Formula & Space group & Case & Method & Result \\
\hline
B12H10 & P21/c & (001) surface & ML-r²SCAN+rVV10 & ionization energy 7.33 eV \\
rhombohedral La$_3$TaFe$_8$ & R3m & - & ML-DFT-r2SCAN & shear elastic modulus 32.6 GPa \\